H<sub>18</sub>C<sub>12</sub>N<sub>7</sub>O<sub>6</sub> (C2/c); ML-r²SCAN+rVV10; mean electron effective mass: 12.2 m_e